Estimates, from a fitted model

# ML-estimated Young's modulus E [GPa]; ML-estimated average atomic volume [Å³/atom]; ML-estimated enthalpy of formation from the elements [eV/atom]; ML-estimated bulk modulus B [GPa]; ML-estimated linear thermal expansivity [ppm/K]
Ti0.072Ga0.288Nb0.43V0.21C | 360 10.89 -0.46 230 8
NbP0.049N0.931 | 392 10.71 -1.13 290 6.6
Zr3Nb12As12C5 | 236 15.73 -0.80 180 8
TiN0.784Se0.196 | 327 11.08 -1.72 220 10
LaMn4Sb12 | 97 24.6 -0.28 64 15
Ba0.92Ni4Sb2.1Sn9.9 | 105 22.6 -0.32 80 15
Cu0.2Ag0.8 | 93 16.03 0.03 110 18
Ni2.67W0.33B | 268 9.67 -0.25 250 11
Ti0.76W0.24C | 506 10.29 -0.82 280 7.6
LaNi1.54Mn3.46 | 101 16.64 -0.19 78 15
Na2GeSiO5 | 89 13.12 -2.48 65 11
Sm2Hf2O7 | 235 13.51 -3.84 180 8
Os2GeC | 215 12.65 0.07 240 6.6
Ca2CS | 71 21.3 -1.22 56 15
ScP2 | 163 16.97 -1.05 100 10
Ti2.4Mn0.6 | 125 15.96 -0.09 120 10
Sr2Hf2N2O9 | 106 13.33 -2.52 90 13
H2Zr3C2N3 | 215 10.72 -1.04 150 8
GdNi2.59B2.41 | 210 11.67 -0.52 160 10
Ca0.6Ce0.4Ni1.9As2 | 121 16.70 -0.76 90 16
Ba4Si12GeN20 | 249 12.38 -1.32 160 5.5
Fe4Ge12La | 168 16.32 -0.21 110 14
Zr0.126ScTi0.014N0.77 | 221 13.79 -1.80 150 9